tetragonal Rb₂SiH₅F (space group I4mm) by ML-r2SCAN -> predicted smallest valence-to-conduction band separation at the same k-point 3.45 eV